Crystal	Symmetry	Theory	Debye temperature (ΘD) [K]
Sc₄C₂TeSe	P-6m2, No. 187	ML-r2SCAN meta-GGA	503